Properties predicted by machine learning:

Compound  Functional  Result
cubic CaSe (100)/orthorhombic Cu₂MgSiSe₄ (010) heterojunction  ML-r2SCAN+rVV10 with HSE06 band edges  band offset VBM(CaSe) − VBM(Cu₂MgSiSe₄) -0.03 eV
F-43m AlSb(100) on F-43m BN(110)  ML-r2SCAN+rVV10 with HSE06 band edges  band offset VBM(AlSb) − VBM(BN) 2.94 eV
cubic SrTiO₃ (110)/cubic CsBr (110) heterojunction  ML-r2SCAN+rVV10 with HSE06 band edges  band offset VBM(SrTiO₃) − VBM(CsBr) 0.22 eV
monoclinic Ba₃P₁₄ (010)/monoclinic Ba₂TiO₄ (101̄) heterojunction  ML-r2SCAN+rVV10 with HSE06 band edges  band offset VBM(Ba₃P₁₄) − VBM(Ba₂TiO₄) 1.97 eV
cubic IrP₃ (100)/hexagonal ZnO (112̄0) heterojunction  ML-r2SCAN+rVV10 with HSE06 band edges  band offset VBM(IrP₃) − VBM(ZnO) 2.77 eV
tetragonal ZrO₂ (001)/cubic ZnTe (100) heterojunction  ML-r2SCAN+rVV10 with HSE06 band edges  band offset VBM(ZrO₂) − VBM(ZnTe) -4.21 eV
cubic CeO₂ (110)/cubic InP (100) heterojunction  ML-r2SCAN+rVV10 with HSE06 band edges  band offset VBM(CeO₂) − VBM(InP) -2.34 eV
cubic AlP (110)/tetragonal BaAu₂O₄ (112) heterojunction  ML-r2SCAN+rVV10 with HSE06 band edges  band offset VBM(AlP) − VBM(BaAu₂O₄) 0.88 eV
tetragonal CdSnAs₂ (110)/cubic BN (110) heterojunction  ML-r2SCAN+rVV10 with HSE06 band edges  band offset VBM(CdSnAs₂) − VBM(BN) 2.23 eV
orthorhombic KAuO₂ (011)/orthorhombic CaTiO₃ (001) heterojunction, lattice match 2  ML-r2SCAN+rVV10 with HSE06 band edges  band offset VBM(KAuO₂) − VBM(CaTiO₃) 0.44 eV
Fm-3m SrF2(111) on Pnna GeAsSe(001)  ML-r2SCAN+rVV10 with HSE06 band edges  band offset VBM(SrF₂) − VBM(GeAsSe) -3.36 eV
orthorhombic RuGa₂ (001)/orthorhombic MoO₃ (100) heterojunction  ML-r2SCAN+rVV10 with HSE06 band edges  band offset VBM(RuGa₂) − VBM(MoO₃) 3.03 eV
cubic La₂Sn₂O₇ (100)/hexagonal MgO (112̄0) heterojunction  ML-r2SCAN+rVV10 with HSE06 band edges  band offset VBM(La₂Sn₂O₇) − VBM(MgO) -0.04 eV
Fm-3m Be2C(111) on Pm-3m BaSnO3(100)  ML-r2SCAN+rVV10 with HSE06 band edges  band offset VBM(Be₂C) − VBM(BaSnO₃) 3.02 eV
GaSe (0001) (P6̄m2)/monoclinic InGa₃N₄ (010) [wurtzite (11-20)] heterojunction  ML-r2SCAN+rVV10 with HSE06 band edges  band offset VBM(GaSe) − VBM(InGa₃N₄) 0.33 eV
monoclinic Al₂O₃ (100)/trigonal SrMg₂Sb₂ (0001) heterojunction, lattice match 2  ML-r2SCAN+rVV10 with HSE06 band edges  band offset VBM(Al₂O₃) − VBM(SrMg₂Sb₂) -4.48 eV
orthorhombic MoO₃ (100)/rhombohedral B₆O (011̄2) heterojunction  ML-r2SCAN+rVV10 with HSE06 band edges  band offset VBM(MoO₃) − VBM(B₆O) -1.73 eV
orthorhombic SiSe₂ (010)/monoclinic AlGa₃N₄ (010) [wurtzite (11-20)] heterojunction  ML-r2SCAN+rVV10 with HSE06 band edges  band offset VBM(SiSe₂) − VBM(AlGa₃N₄) -0.36 eV
tetragonal MgF₂ (100)/orthorhombic As₂SO₆ (001) heterojunction  ML-r2SCAN+rVV10 with HSE06 band edges  band offset VBM(MgF₂) − VBM(As₂SO₆) -3.08 eV
orthorhombic InGaN₂ (110) [wurtzite (10-10)]/tetragonal KrF₂ (101) heterojunction  ML-r2SCAN+rVV10 with HSE06 band edges  band offset VBM(InGaN₂) − VBM(KrF₂) 1.83 eV
cubic ZnSe (110)/rhombohedral LaAlO₃ (112̄0) heterojunction  ML-r2SCAN+rVV10 with HSE06 band edges  band offset VBM(ZnSe) − VBM(LaAlO₃) 2.55 eV
monoclinic Sb₂AsS₂ (201̄)/tetragonal PbTiO₃ (100) heterojunction, lattice match 2  ML-r2SCAN+rVV10 with HSE06 band edges  band offset VBM(Sb₂AsS₂) − VBM(PbTiO₃) 1.84 eV
hexagonal ZnO (101̄0)/trigonal CaMg₂Bi₂ (0001) heterojunction  ML-r2SCAN+rVV10 with HSE06 band edges  band offset VBM(ZnO) − VBM(CaMg₂Bi₂) -3.03 eV
cubic ZnAl₂O₄ (100)/tetragonal AlInP₂ (001) [zincblende (100)] heterojunction, lattice match 2  ML-r2SCAN+rVV10 with HSE06 band edges  band offset VBM(ZnAl₂O₄) − VBM(AlInP₂) -2.72 eV